Machine-learning estimates, not calculations

Formula	Method	Remark	Ideal work of separation [J/m^2]
Im-3m W(100) on F-43m SiC(110)	ML-predicted r²SCAN+rVV10	this method failed a lab check: work of separation	4.5
HfGe2(021)/YGa2(11-20)	ML-predicted r²SCAN+rVV10	-	2.05
monoclinic MoO2(10-1)/RbLaS2(0001)	ML-predicted r²SCAN+rVV10	this method failed a lab check: work of separation	0.34
Ag(111)/Zr3Te(100)	ML-predicted r²SCAN+rVV10	-	2.01
PbClF(001)/SrHCl(001)	ML-predicted r²SCAN+rVV10	-	0.59
rhombohedral InSe(0001)/InS(101)	ML-predicted r²SCAN+rVV10	-	0.27
Pm-3m VIr3(111) on Fm-3m ScSe(100)	ML-predicted r²SCAN+rVV10	-	2.52
R-3m PdCoO2(01-15) on Ibam Ba2ZnSb2(010)	ML-predicted r²SCAN+rVV10	this method failed a lab check: work of separation	1.89
TaC(100)/BaTe(100)	ML-predicted r²SCAN+rVV10	this method failed a lab check: work of separation	0.71
SrMg(111)/B6As(0001)	ML-predicted r²SCAN+rVV10	this method failed a lab check: work of separation	2.57
PrHg(110)/LaMg3(110)	ML-predicted r²SCAN+rVV10	-	1.84
Fd-3m LuIr2(111) on I4/mcm V5Si3(101)	ML-predicted r²SCAN+rVV10	-	4.96
Co2Al9(001)/BaNb4O6(001)	ML-predicted r²SCAN+rVV10	-	2.39
Pnma Bi2S3(100) on P63/m Si3N4(10-10)	ML-predicted r²SCAN+rVV10	-	0.94
Pd3Te2(110)/Bi(01-12)	ML-predicted r²SCAN+rVV10	-	1.23
cubic PbTiO3(100)/AgLaOS(102)	ML-predicted r²SCAN+rVV10	-	1.57